crystal	space group	method	permittivity at 633 nm (ε2)
Ca-Pd-Al compound Ca2PdAl3	Pmm2	ML-DFT-r2SCAN	13.6
indium copper gallium silicide (InCu2GaSi)	I-4m2	ML-DFT-r2SCAN	29.4